Estimates from a network trained on simulations for materials that may not exist (not calculations)

| crystal | symmetry | case | functional | remark | result |
|---|---|---|---|---|---|
| Nb3Co5 | Im-3m | (110) surface | ML-RPBE | - | E$_{ads}$ of OH (RPBE) -1.35 eV |
| Al$_2$O$_3$ with a Fe$_3$Os metal gate, with 2 O/nm² at the interface | - | - | ML-r2SCAN meta-GGA | a learned potential made the glass; this method failed a lab check | EWF 4.74 eV |
| CaI$_2$·8H$_2$O | No. 2 | - | ML-r²SCAN+rVV10 | - | m$_e$* 0.43 m_0 |
| ilmenite-type MgMnO$_3$ | - | - | ML-r²SCAN+rVV10 | - | modulus of rigidity 104 GPa |
| aluminum boron oxynitride glass (B/(Al+B) = 0.4, N/(N+O) = 0.6) | - | - | ML-r²SCAN+rVV10 | a learned potential made the glass | density 2.78 g/cm^3 |
| B$_{0.7}$Mg$_{0.3}$O$_{0.82}$N$_{0.35}$ deposited on GaN | - | - | ML-r²SCAN with hybrid band edges | a learned potential made the glass; this method failed a lab check | conduction band offset of B$_{0.7}$Mg$_{0.3}$O$_{0.82}$N$_{0.35}$ with respect to GaN 3.43 eV |
| La$_{0.5}$Bi$_{0.5}$Al$_{0.5}$Sc$_{0.5}$O$_3$/SrHf$_{0.25}$Zr$_{0.75}$O$_3$ interface (substrate: BaSn$_{0.5}$Ge$_{0.5}$O$_3$(001)) | - | - | an ML model of a dielectric-dependent hybrid+SOC | this method failed a lab check | conduction band offset of SrZr$_{0.75}$Hf$_{0.25}$O$_3$ with respect to La$_{0.5}$Bi$_{0.5}$Al$_{0.5}$Sc$_{0.5}$O$_3$ 1.00 eV |
| Ca$_{10}$(PO$_4$)$_6$S | No. 147 | - | ML-r2SCAN meta-GGA | - | m$_e$* 0.78 m_0 |
| Ni$_3$CuC | No. 221 | - | ML-r2SCAN meta-GGA | - | plasma frequency ω$_p$ 3.66 eV |
| AgCuIn$_2$S$_4$ | No. 121 | vanadium atom occupying an indium lattice site | ML-r²SCAN with HSE06 band edges | further charges may be stable | acceptor ionization energy (0/−) 1.28 eV |
| La$_2$AgInTe$_5$ | No. 36 | - | ML-r²SCAN+rVV10 | - | predicted energy band gap 0.69 eV |
| silicon aluminum boron oxynitride glass (Al/(Si+Al+B) = 0.19, B/(Si+Al+B) = 0.09, N/(N+O) = 0.37) | - | - | ML-r²SCAN+rVV10 | a learned potential made the glass | energy of formation from the elements -2.17 eV per atom |
| Sn2TeSe | Pmc21 | Sn and Te on each other's sites, charge: 0 | ML-r²SCAN+rVV10 | - | ΔE for site exchange of a nearby atom pair 1.62 eV |
| Mn$_5$Si$_3$O$_{12}$ | No. 88 | - | ML-r²SCAN+U | - | m$_e$* 17.8 m_0 |
| Ca$_2$AgF$_6$ | No. 136 | - | ML-r2SCAN meta-GGA | - | ε$_s$ 6.9 |
| Mn$_5$CrO$_{12}$ | No. 12 | - | ML-r²SCAN+U+rVV10 | - | bulk elastic modulus 78 GPa |
| AgTiO$_3$ | No. 2 | - | ML-r²SCAN+U | - | predicted energy band gap 0.48 eV |
| Os in Pt at 600 K | - | - | ML-r2SCAN meta-GGA | - | grain boundary segregation free energy 0.01 eV |
| Hg0.6875Zn0.3125S0.5Te0.5/AlAs0.75Sb0.25 on GaSb(001) | - | - | ML-HSE06+SOC | this method failed a lab check | valence band offset of Hg$_{0.6875}$Zn$_{0.3125}$S$_{0.5}$Te$_{0.5}$ with respect to AlAs$_{0.75}$Sb$_{0.25}$ -0.13 eV |
| Zn0.0625Cd0.9375Se/GaAs0.9375P0.0625 on InP(110) | - | - | ML-HSE06+SOC | this method failed a lab check | conduction band offset of GaAs$_{0.9375}$P$_{0.0625}$ with respect to Zn$_{0.0625}$Cd$_{0.9375}$Se 0.06 eV |
| Zn$_8$Te$_2$Se$_5$S | No. 156 | - | ML-r2SCAN meta-GGA | - | bulk elastic modulus 61 GPa |
| Mg5Ti13O30 | Cm | - | ML-r²SCAN+U | - | bulk elastic modulus 174 GPa |
| MnFe3V2(SbO4)6 | P1 | - | ML-r²SCAN+U | - | m$_e$* 7.9 m_0 |
| HfZr$_5$ | No. 191 | - | ML-r2SCAN meta-GGA | - | predicted energy band gap 0.00 eV |
| Ge$_{0.43}$Zn$_{0.33}$Nb$_{0.12}$Ga$_{0.12}$O$_{1.67}$ glass | - | - | ML-r²SCAN+rVV10 | a learned potential made the glass | E 77 GPa |
| YZr$_5$U$_{21}$Os$_7$ | No. 62 | - | ML-DFT (PBEsol) | - | electron-phonon resistivity at 300 K 202 μΩ cm |
| Zr$_3$Au/Si (111) Schottky contact | - | - | ML-r²SCAN with HSE06 band edges | this method failed a lab check | n-type Schottky barrier height 0.27 eV |
| Rh$_4$Sn$_3$P | No. 6 | - | ML-r2SCAN meta-GGA | - | plasma frequency ω$_p$ 3.75 eV |
| Rb$_6$Al$_2$Tl$_9$B$_3$Te$_8$S$_{12}$ | No. 5 | - | ML-r2SCAN meta-GGA | - | effective mass (holes) 1.92 m_0 |
| Pt$_3$Sn (111) on CaF$_2$ (110) | - | - | ML-r²SCAN+rVV10 with HSE06 band edges | - | n-type Schottky barrier height 4.92 eV |
| Ca$_2$TiZrS$_6$ | No. 14 | - | ML-r2SCAN meta-GGA | - | electronic dielectric constant 10.4 |
| Zn$_4$PdO$_5$ | No. 156 | - | ML-r²SCAN+U | - | predicted energy band gap 0.22 eV |